Sm2Mn3Sb4Se12 (P-1) by ML-r²SCAN → mean electron effective mass 0.48 m_e
Zn3Al4O9 (Cmm2, #35) by ML-r²SCAN → mean electron effective mass 0.38 m_e
Ag2SnCl4F2 (Pnnm, #58) by ML-r²SCAN+rVV10 → mean electron effective mass 0.47 m_e
K2PdPt2O6 (C2/m, #12) by ML-r²SCAN+U → mean electron effective mass 3.0 m_e
Pt2ZrO6 (P-31m) by ML-r²SCAN → mean electron effective mass 0.95 m_e
P2TeSe4 (I4/m, #87) by ML-r²SCAN+rVV10 → mean electron effective mass 0.72 m_e
Ag2SnSe3 (P2_1/c, #14) by ML-r²SCAN → mean electron effective mass 0.126 m_e
Be2(BO3)I (R-3c, #167) by ML-r²SCAN → mean electron effective mass 0.82 m_e
BaZnZrHfO6 (F-43m, #216) by ML-r²SCAN → mean electron effective mass 0.70 m_e
CuGe4BAs2Se4 (I-4m2, #119) by ML-HSE06+SOC → mean electron effective mass 0.245 m_e
InS (Immm, #71) by ML-r²SCAN+rVV10 → mean electron effective mass 0.33 m_e
GaSiSbSe (R3m, #160) by ML-r²SCAN+rVV10 → mean electron effective mass 0.276 m_e
Sb2CaTe4 (R-3m) by ML-HSE → mean electron effective mass 0.207 m_e
Ca2Sc2O5 (P-3m1, #164) by ML-r²SCAN → mean electron effective mass 1.13 m_e
Na3LiZn2Cl8 (P-3m1, #164) by ML-r²SCAN+rVV10 → mean electron effective mass 0.47 m_e
Sr2MgFeN4 (Pnnm, #58) by ML-r²SCAN → mean electron effective mass 1.89 m_e
NiGeO3 (Pmma, #51) by ML-r²SCAN+U → mean electron effective mass 0.39 m_e
RbC2N2Br3 (Pmmn) by ML-r²SCAN+rVV10 → mean electron effective mass 1.82 m_e
CsRbK4Bi2 (Cc, #9) by ML-r²SCAN+rVV10 → mean electron effective mass 0.137 m_e
Fe2W3O12 (Pc, #7) by ML-r²SCAN+U → mean electron effective mass 20.7 m_e
Pr2Ti3O9 (C2) by ML-r²SCAN → mean electron effective mass 1.29 m_e
Rb2CsCuF6 (I4/mmm, #139) by ML-r²SCAN+U → mean electron effective mass 5.9 m_e
BiCs2Cl4I (Pnma, #62) by ML-r²SCAN+rVV10 → mean electron effective mass 1.16 m_e
CuMnGaSe3 (I-42d, #122) by ML-r²SCAN+rVV10 → mean electron effective mass 0.177 m_e